# Machine-learning estimates for real and hypothetical materials (not calculations)

When IrNi2Pt (I-4m2, No. 119) is calculated with ML-r2SCAN, the magnetisation is 0.29 T.

We ran ML-r²SCAN with spin–orbit coupling on BiGe2NaO6 (C2/c, No. 15) and found that its valence spin splitting coefficient α is 0.000 eV Å.